Approximate values from a learned model for known or invented materials:

solid solution of magnesium in copper at a temperature of 650 K by ML-r2SCAN meta-GGA → free energy of segregation to grain boundaries -0.46 eV
solid solution of bismuth in silver at a temperature of 650 K by ML-r2SCAN meta-GGA → free energy of segregation to grain boundaries -0.32 eV
Rh in Al at 450 K by ML-r2SCAN meta-GGA → free energy of segregation to grain boundaries -0.52 eV
solid solution of iodine in rhodium at a temperature of 600 K by ML-r2SCAN meta-GGA → free energy of segregation to grain boundaries -1.32 eV